Machine-learning estimates for materials that may not exist (not calculations):

[ML-r2SCAN+SOC] O4H7ClFNS2 [No. 9]: α (VB spin splitting) = 0.0689 eV Å